Approximate values: calculated results with some random noise added.

Using approximate HSE06, we find that the metastable (5-/6-) thermodynamic transition level below the conduction band edge for N on O's site next to Si on Hf's site in HfO2 (Pca21) (remark: N_O–Si_Hf(-6) may not be converged; some electrons of N_O–Si_Hf(-6) may be the host's own) is about 0.18 eV.
We report the approximate r2SCAN energy of segregation from the germanium interior to the interface for Bi in place of Ge or Si at the interface of Ge on Si(001) (1.69×10¹⁴ per cm²) as about -0.12 eV.
For the InAsP (P content 56.25%)/InP heterojunction grown on InP(001), the approximate HSE06+SOC hole barrier from the first layer into the second layer is about 0.53 eV.
Question: For the In0.8125Al0.1875As0.5625P0.4375/In0.8125Ga0.1875As0.5P0.5 heterojunction grown on InP(001), what is the electron barrier from the first layer into the second layer in approximate HSE06+SOC? Answer: -0.12 eV.
For a native nitrogen interstitial adjacent to a substitutional carbon impurity at the gallium site in gallium nitride, the binding energy of the complex (neutral pair from neutral constituents, > 0 is attractive) expected from approximate HSE06 is about 4.37 eV.
